Surrogate-model predictions for materials that may not exist (not first-principles results)

MoSi2 (110)/1L GeS by ML-r²SCAN+rVV10 with HSE06 band edges (remark: this method failed a lab check) => barrier height ΦBn 0.89 eV
LuIrPtSi2 (P4/nmm) by ML-r²SCAN => shear modulus μ 76 GPa
LaSe on 3C-SiC(110) by ML-r²SCAN with HSE06 band edges (remark: this method failed a lab check) => barrier height ΦBn 0.79 eV
CuB2O4 (P-1), at 300 K by ML-r²SCAN+U => κ_lat without phonon-isotope scattering 20.0 W/(m K)
ScHf2TiC4 (R-3m) by ML-HSE => estimated energy band gap 0.00 eV
InAs1−xPx (x = 0.6875)/Cd0.5Mg0.5S0.4375Se0.5625 heterostructure, (001) orientation, at the in-plane lattice constant of InP by ML-HSE06 with spin–orbit coupling (remark: this method failed a lab check) => conduction band discontinuity ΔEc (positive if higher in Cd0.5Mg0.5S0.4375Se0.5625) 0.37 eV
TaTi5Fe4AgAu2(012) slab (Pmma) by ML-r²SCAN => surface energy γ 2.01 J/m2
AlP1−xSbx (x = 0.4375)/AlAs1−xSbx (x = 0.9375) heterostructure, (001) orientation, at the in-plane lattice constant of InP by ML-HSE06 with spin–orbit coupling (remark: this method failed a lab check) => conduction band discontinuity ΔEc (positive if higher in AlAs0.0625Sb0.9375) 0.34 eV
amorphous Zn50W20Sr17Zr13 oxide by ML-r²SCAN+rVV10 (remark: a learned potential made the glass) => formation energy per atom (E_form) -2.37 eV atom⁻¹
MnRe2B9Ru (P4mm) by ML-r²SCAN => estimated energy band gap 0.00 eV
FeThTe (F-43m) by ML-r²SCAN => conduction-band effective mass 0.78 m_e
TmAl3C3 (P6_3/mmc) by ML-HSE (remark: 4f levels left out) => estimated energy band gap 0.62 eV
C8H9N3S (P2_1) by ML-r²SCAN+rVV10 => hole effective mass 6.9 m_e
glassy Se-Te-Ge (43 at.% Te and 12 at.% Ge, balance Se) by ML-r²SCAN (remark: a learned potential made the glass) => low-frequency dielectric constant 18.7
MgGeAsS (R3m), S vacancy, in the growth that favours it most by ML-r²SCAN with HSE06 band edges (remark: further charges may be stable) => energy of defect formation with the Fermi level at the gap centre 1.70 eV
Ni6OF11 (Amm2) by ML-r²SCAN+U => estimated energy band gap 1.03 eV